Machine-learning estimates, not calculations

When a bcc Na(110)/hexagonal BaAg5(0001) stack is calculated with ML-estimated r2SCAN+rVV10, the work of separation is 1.1 J/m².

When a cubic GaAs(110)/cubic Rb2Se(111) stack is calculated with ML-estimated r2SCAN+rVV10, the work of separation is 0.2 J/m².

We ran ML-estimated r2SCAN+rVV10 on P63mc CdSe(11-20) on P-3m1 BaMg2As2(0001) and found that its work of separation is 0.6 J/m².

When a cubic LuPd(110)/cubic TaN(100) stack is calculated with ML-estimated r2SCAN+rVV10, the work of separation is 2 J/m².

When a cubic HoTl(110)/rutile CoF2(110) stack is calculated with ML-estimated r2SCAN+rVV10 (remark: this method failed a lab check: work of separation), the work of separation is 2.1 J/m².

We ran ML-estimated r2SCAN+rVV10 on a cubic DyH2(110)/cubic HfN(100) stack and found that its work of separation is 1.6 J/m².

When a MAX-phase V2GaC(0001)/monoclinic MnPS3(001) stack is calculated with ML-estimated r2SCAN+rVV10 (remark: this method failed a lab check: work of separation), the work of separation is 3.2 J/m².

We ran ML-estimated r2SCAN+rVV10 on a CsCl-type TmTl(110)/M-LiTa3O8(110) stack (remark: this method failed a lab check: work of separation) and found that its work of separation is 1.9 J/m².